Values estimated by a neural network for materials that may not exist (not first-principles results):

With ML-r²SCAN with spin–orbit coupling, we obtain for FeAc₇P₄N₃₅ [P4/mbm] a conduction band spin-splitting energy of 0.0 meV. Calculations on Mn₂Th₂Ca₃P₂N₄ [Cc] with ML-r²SCAN with spin–orbit coupling yield a conduction band spin-splitting energy of 0.8 meV. Calculations on Zr₃Hf₄TeO₁₃ [R3m] with ML-r²SCAN with spin–orbit coupling yield a conduction band spin-splitting energy of 0.1 meV. Calculations on AuNa₅As₂ [R3̄m] with ML-r²SCAN with spin–orbit coupling yield a conduction band spin-splitting energy of 0.0 meV. With ML-r²SCAN with spin–orbit coupling, we obtain for HgCd2Br6 [C2/m] a conduction band spin-splitting energy of 0.0 meV. With ML-r²SCAN with spin–orbit coupling, we obtain for ZrSc₃Na₃Se₈ [R3̄m] a conduction band spin-splitting energy of 0.0 meV. Calculations on C₁₄H₁₁MnClN₄S [P1̄] with ML-r²SCAN with spin–orbit coupling yield a conduction band spin-splitting energy of 0.0 meV. With ML-r²SCAN with spin–orbit coupling, we obtain for Si₄LuPO₈ [P4/mmm] a conduction band spin-splitting energy of 0.0 meV. Calculations on C₁₇H₁₆N₂O₅ [Cc] with ML-r²SCAN with spin–orbit coupling yield a conduction band spin-splitting energy of 0.0 meV. Calculations on Sn₃Sr₂S₈ [C2/m] with ML-r²SCAN with spin–orbit coupling yield a conduction band spin-splitting energy of 0.0 meV. Calculations on C10H6CdBr10O6 [C2/c] with ML-r²SCAN with spin–orbit coupling yield a conduction band spin-splitting energy of 0.0 meV. Calculations on Tl₂H₂₂Cl₂O₇F₂₆ [R3m] with ML-r²SCAN with spin–orbit coupling yield a conduction band spin-splitting energy of 0.0 meV. With ML-r²SCAN with spin–orbit coupling, we obtain for Rb2KInCl6 [Fm-3m] a conduction band spin-splitting energy of 0.0 meV. With ML-r²SCAN with spin–orbit coupling, we obtain for Ag₅Al₂HF₁₂ [P1] a conduction band spin-splitting energy of 0.0 meV. Calculations on K10Ta8Nb3Tl9O40 [P-1] with ML-r²SCAN with spin–orbit coupling yield a conduction band spin-splitting energy of 0.0 meV. Calculations on TaYLaLiO₆ [Pc] with ML-r²SCAN with spin–orbit coupling yield a conduction band spin-splitting energy of 2.9 meV. With ML-r²SCAN with spin–orbit coupling, we obtain for C₇H₆NiN₄Pt₂ [P2₁/c] a conduction band spin-splitting energy of 0.0 meV. Calculations on Mg₄TeSe₂S [I4̄2m] with ML-r²SCAN with spin–orbit coupling yield a conduction band spin-splitting energy of 0.0 meV. With ML-r²SCAN with spin–orbit coupling, we obtain for Al₂InTlCl₈ [R3̄] a conduction band spin-splitting energy of 0.0 meV. With ML-r²SCAN with spin–orbit coupling, we obtain for ZrF₄ [I4₁/amd] a conduction band spin-splitting energy of 0.0 meV. Calculations on BeLiF₃ [C2/c] with ML-r²SCAN with spin–orbit coupling yield a conduction band spin-splitting energy of 0.0 meV. With ML-r²SCAN with spin–orbit coupling, we obtain for RbBe₄Al₃O₉ [Pnma] a conduction band spin-splitting energy of 0.0 meV. With ML-r²SCAN with spin–orbit coupling, we obtain for Li2CaP2 [I4/mmm] a conduction band spin-splitting energy of 0.0 meV. Calculations on Li2HgGeSe4 [C222] with ML-r²SCAN with spin–orbit coupling yield a conduction band spin-splitting energy of 0.0 meV.